A fitted model's guesses for possibly hypothetical materials (not simulated directly).

| Compound | Symmetry | Theory | Localized surface plasmon resonance quality factor −ε_1/ε_2 at 633 nm |
|---|---|---|---|
| BaNiBi11 | C2/m | ML-r2SCAN | 0.44 |
| Hf5Ag3N | P63/mcm | ML-r2SCAN | 0.10 |
| Ta6CuGa | Pm-3 | ML-r2SCAN | 0.16 |
| Pd6Ag5Ir | C2/m | ML-r2SCAN | 0.64 |
| Ca4Al16Fe2Ir7 | P31m | ML-r2SCAN | 0.15 |
| Na5Se | C2/m | ML-r2SCAN | 1.27 |
| Ca2RuH2 | P-3m1 | ML-r2SCAN | 0.25 |
| SrPd4Ga2Al | R-3m | ML-r2SCAN | 1.19 |